Q: What does ML-r²SCAN give for CoInZrS3 (space group Cmcm)?
A: The directionally averaged lattice thermal conductivity κ<sub>l</sub> at 300 K for a monoisotopic composition (Peierls–Boltzmann equation, r2SCAN) is 1.3 W/mK.

Task: estimate the ML-r²SCAN result for Fe<sub>8</sub>Co<sub>6</sub>Mo<sub>2</sub>Au (space group Fm-3m).
Answer: K<sub>0</sub> 192 GPa